Surrogate-model predictions

* 4H-SiC, titanium in place of one silicon atom next to an extra, interstitial iron atom: ML-predicted HSE06 (remark: shallow levels aren't counted) E(0/-1) − E_VBM 2.92 eV
* silicon, single Cr interstitial paired with interstitial Si at nearest-neighbour distance: surrogate HSE06 (remark: shallow levels aren't counted) transition level above valence band (+2/+1) 0.07 eV
* baddeleyite-type HfO2, O at an interstitial site paired with a single Hf vacancy at nearest-neighbour distance: ML-estimated HSE06 (remark: shallow levels aren't counted) location of ε(0/-2) above the valence band edge 1.98 eV
* θ-Al2O3, nearest-neighbor pair of interstitial Li and a Nb_Al substitution: surrogate HSE06 (remark: shallow levels aren't counted) 0/-1 level, VBM-referenced 6.28 eV
* β-Ga2O3, Se on O's site next to interstitial N: ML-estimated HSE06 (remark: shallow levels aren't counted) transition level above valence band (+5/+4) 0.41 eV